Formula  Space group  Theory  Interband contribution to ε2 at 2 eV
Ti5As6  No. 65  ML-r2SCAN meta-GGA  15.6